Estimates, from a fitted model

Columns: ML-estimated formation energy [eV/at.]; ML-estimated Debye temperature [K]
Eu2Er4Ir4Pb2O21 -2.3 324
Y2.9La0.1Ga5O12 -2.9 574
EuO2 -2.9 386
Ta3Ir -0.47 330
FeBrO -1.3 234
Sc5Se9 -1.7 282
Ti3Si (Pm-3n) -0.51 421
SrMg(GeO3)2 -2.6 467
ScOs -0.46 314
NaBaF3 -3.7 352
La2Te6W -0.9 175
Sr4Si3H2O11 -3.1 442
ScAg8P5S18 -0.45 206
Cd0.93Mg0.07Te0.98Se0.02 -0.54 160
Li13Sb4 -0.70 370
La5N3 -1.2 246
Nd2Sr2BrN3 -1.6 310
CaGa4 -0.36 274
Mg3Dy3Ni7B14 -0.50 598
CsNa3S2 -1.3 259
FeSF -1.4 362
KMnGaS4 -1.0 236
SrBr (Pm-3m) -1.9 177
PrAlCo (Pnma) -0.37 270
Ba5Te3 -1.5 152
MoCl2O2 -1.5 216
Ir0.21Pt0.79 0.07 254
LiEuS4 -1.3 284
TaBe12 -0.15 853
Zr3Ga -0.41 325
ZnH2 0.04 326
Mg3FeS4 -1.4 428